Estimates for ideal, clean interfaces

* Fm-3m Ag(110) on R3m RbIO3(11-20): surrogate r²SCAN+rVV10 (remark: this method failed a lab check: work of separation) work of separation W_sep 0.7 J m⁻²
* Fe(110) (Im-3m) grown on HfO₂(100) (P4₂/nmc): surrogate r²SCAN+rVV10 (remark: this method failed a lab check: work of separation) work of separation W_sep 1.6 J m⁻²
* P63/mmc GaSe(0001) on Fddd Sc2Se3(001): surrogate r²SCAN+rVV10 work of separation W_sep 0.3 J m⁻²
* HfTe₂(0001) (P-3m1) grown on TmAu(100) (Pm-3m): surrogate r²SCAN+rVV10 work of separation W_sep 1.6 J m⁻²
* In(101) (I4/mmm) grown on Rb₂CaH₄(001) (I4/mmm): surrogate r²SCAN+rVV10 (remark: this method failed a lab check: work of separation) work of separation W_sep 0.4 J m⁻²
* BaSe(100) (Fm-3m) grown on CuBS₂(110) (I-42d): surrogate r²SCAN+rVV10 work of separation W_sep 0.5 J m⁻²
* YPd₃(111) (Pm-3m) grown on YH₂(111) (Fm-3m): surrogate r²SCAN+rVV10 work of separation W_sep 2.1 J m⁻²
* Zr₃GeO₈(001) (I-42m) grown on Bi₂Se₃(0001) (R-3m): surrogate r²SCAN+rVV10 work of separation W_sep 0.3 J m⁻²
* LiCoO₂(10-14) (R-3m) grown on Cu₂ZnSnSe₄(100) (I-4): surrogate r²SCAN+rVV10 work of separation W_sep 0.4 J m⁻²
* Ti₅Al₂C₃(0001) (R-3m) grown on NaI(100) (Fm-3m): surrogate r²SCAN+rVV10 (remark: this method failed a lab check: work of separation) work of separation W_sep 0.8 J m⁻²
* Pm-3m TiTc(100) on P-62m Pd2Ge(10-10): surrogate r²SCAN+rVV10 work of separation W_sep 3.9 J m⁻²
* R-3m Bi(0001) on P63/mmc YSF(0001): surrogate r²SCAN+rVV10 (remark: this method failed a lab check: work of separation) work of separation W_sep 0.3 J m⁻²
* ErAs(100) (Fm-3m) grown on TiW(100) (Fd-3m) [bcc (100)]: surrogate r²SCAN+rVV10 work of separation W_sep 2.4 J m⁻²
* HoTl(110) (Pm-3m) grown on AgAlTe₂(110) (I-42d): surrogate r²SCAN+rVV10 (remark: this method failed a lab check: work of separation) work of separation W_sep 1.2 J m⁻²
* NbP(103) (I4₁md) grown on LiGa(111) (Fd-3m): surrogate r²SCAN+rVV10 work of separation W_sep 1.4 J m⁻²
* Ca(001) on PdCoO2(01−12) (delafossite structure): surrogate r²SCAN+rVV10 (remark: this method has passed no lab check, and failed one on pairs that react) work of separation W_sep 2.5 J m⁻²
* Pm-3m SrMg(100) on Pm-3m ErMg(110): surrogate r²SCAN+rVV10 work of separation W_sep 1.5 J m⁻²
* Pbcn W2C(010) on P-3m1 CaI2(0001): surrogate r²SCAN+rVV10 (remark: this method failed a lab check: work of separation) work of separation W_sep 0.5 J m⁻²
* BeF₂(10-11) (P3₁21) grown on GaAs(110) (F-43m): surrogate r²SCAN+rVV10 work of separation W_sep 0.3 J m⁻²
* CdO(100) (Fm-3m) grown on Ba₂ZnSb₂(010) (Ibam): surrogate r²SCAN+rVV10 work of separation W_sep 0.9 J m⁻²
* MoO₂(001) (P4₂/mnm) grown on KLaTe₂(10-14) (R-3m): surrogate r²SCAN+rVV10 (remark: this method failed a lab check: work of separation) work of separation W_sep 1.4 J m⁻²
* PrPt₂(111) (Fd-3m) grown on TiN(100) (Fm-3m): surrogate r²SCAN+rVV10 work of separation W_sep 1.9 J m⁻²
* SrTiO₃(110) (Pm-3m) grown on ZrSe₃(001) (P2₁/m): surrogate r²SCAN+rVV10 work of separation W_sep 0.4 J m⁻²
* I222 Ag2BaSnSe4(001) on P63mc CdSe(11-20): surrogate r²SCAN+rVV10 work of separation W_sep 0.6 J m⁻²